Learned estimates of DFT results for real and hypothetical materials (not first-principles results).

Task: estimate the ML-r2SCAN result for MgPaGa2B3 (0001) (No. 164).
Answer: vacuum work function 4.27 eV

Task: estimate the ML-r²SCAN+rVV10 result for amorphous Hf53Ni25Si17Y5 oxide (remark: a learned potential made the glass).
Answer: formation energy -3.27 eV per atom

Task: estimate the ML model of the study of adsorption in HSE06+D4 (starting from r²SCAN's structures) result for the (0001) surface of titanium tin carbide (Ti2SnC) (No. 194).
Answer: H adsorption energy (HSE06+D4) -1.69 eV

Q: What does ML-r²SCAN, quasi-harmonic to first order give for Ag3Zn5 (No. 65)?
A: The mean linear thermal expansion coefficient at room temperature from r2SCAN is 22.7 10⁻⁶/K.

Task: estimate the ML-r²SCAN+rVV10 result for a film of PtO2(100) on Ag3PS4(100) (remark: this method failed a lab check).
Answer: work of separation per unit area 1.24 J/m2

Q: What does ML-r2SCAN give for Zr2CN (11-24) (No. 194)?
A: The surface energy per unit area is 2.24 J/m2.

Task: estimate the ML-r2SCAN result for SrMg2Sn4Al (R-3m).
Answer: Drude plasma frequency 5.09 eV

Task: estimate the ML-r2SCAN result for ZnGaAsS (11-20) (No. 160) (from the bulk band edges).
Answer: ionisation energy 5.31 eV

Task: estimate the ML-r2SCAN result for LiC8 (No. 191).
Answer: bulk resistivity at room temperature 4.23 μΩ cm

Task: estimate the ML-r2SCAN result for Ca2AlGa12Co2 (No. 12).
Answer: Drude plasma frequency 3.79 eV

Q: What does ML-r2SCAN give for CaZn6Ge2 (No. 123)?
A: The predicted bandgap energy is 0.00 eV.

Task: estimate the ML-r²SCAN+U result for Sr2Mg3Cr3Mo2O15 (No. 159).
Answer: formation energy from the elements -2.61 eV per atom

Q: What does ML-r²SCAN+rVV10 give for LiHgAsS4 (I-4) (at 300 K)?
A: The phonon thermal conductivity of the isotopically pure crystal is 0.94 W/(m·K).

Task: estimate the ML-r2SCAN result for calcium carbonate (CaCO3) (No. 15).
Answer: predicted bandgap energy 5.75 eV

Q: What does ML-r²SCAN+U give for Cu2SrPa2O7 (No. 155)?
A: The CBM effective mass is 10.8 mₑ.

Q: What does ML-r2SCAN give for a dilute Sc solute in Cr (Fm-3m)?
A: The dissolution energy from the elemental solute is 1.44 eV.

Q: What does ML-r²SCAN+rVV10 give for C12H24MgS2 (001) (No. 2) (from the bulk band edges)?
A: The ionisation energy is 3.77 eV.

Task: estimate the ML-r2SCAN result for a-HfSiO4 with a crystalline Ru3Rh overlayer (remark: a learned potential made the glass; this method failed a lab check).
Answer: effective work function (EWF) 4.93 eV

Task: estimate the ML-r²SCAN with HSE06 band edges result for a Hf dopant on an Ac site in AcAlN2 (No. 26) (remark: further charges may be stable).
Answer: (0/+) defect level above the top of the valence band 2.13 eV

Task: estimate the ML-r2SCAN result for MnCa4Ge2 (01-12) (No. 166).
Answer: vacuum work function 2.56 eV

Task: estimate the ML-r²SCAN+D3 result for silicon-arsenic-selenium-sulfur glass (8 at.% Si, 46 at.% As, 26 at.% Se and 20 at.% S) (remark: a learned potential made the glass).
Answer: formation energy -0.11 eV per atom

Task: estimate the ML-r2SCAN result for the (102) surface of AlBi2O4I (P4/mmm) (from the bulk band edges).
Answer: ionisation energy 5.95 eV

Task: estimate the ML-r2SCAN result for Gd3Sc2InS3O6 (No. 134) (temperature: 300).
Answer: directionally averaged lattice thermal conductivity κ_l at room temperature for a monoisotopic composition (Peierls–Boltzmann equation, r2SCAN) 4.5 W/(m·K)

Task: estimate the ML-r2SCAN result for Mg2(SO4)S (No. 141) (remark: without LO-TO splitting).
Answer: highest Γ-point phonon frequency 896 cm⁻¹

Q: What does ML-r²SCAN+rVV10 give for NaLi11TaSb3Te16 (No. 4)?
A: The modulus of rigidity is 6.8 GPa.

Q: What does ML-r²SCAN+rVV10 with HSE06 band edges give for Pm-3m PbTiO3(110) on P63/mmc MoSe2(0001)?
A: The valence band lineup (PbTiO3 measured from MoSe2) is -0.97 eV.

Task: estimate the ML-HSE06 result for a Si dopant on a Sb site in Y3Cu3Sb4 (No. 220) (remark: further charges may be stable).
Answer: (−/0) defect level above the top of the valence band 0.00 eV

Task: estimate the ML-r2SCAN result for La2Mo2N5 (No. 123).
Answer: Drude plasma frequency 3.96 eV

Q: What does ML-r²SCAN+rVV10 give for Cs2(NO3)(N3) (No. 160)?
A: The hole effective mass is 17.8 mₑ.

Task: estimate the ML-r²SCAN+rVV10 result for a film of NbIr(110) on CuGaSe2(101) (remark: this method failed a lab check).
Answer: work of separation per unit area 2.40 J/m2

Q: What does ML-r²SCAN+D3 give for lanthanum-germanium-selenium glass (6 at.% La, 60 at.% Ge and 34 at.% Se) (remark: a learned potential made the glass)?
A: The predicted band gap excluding tail states is 1.36 eV.

Q: What does ML-PBEsol give for MgNbRh2 (No. 225)?
A: The bulk resistivity at room temperature is 55 μΩ cm.